A fitted model's guesses for real and hypothetical materials (not simulated directly).

the trigonal NiGe4(10-10) surface (space group P3121) was studied in ML-r²SCAN, where its work function equals 4.55 eV.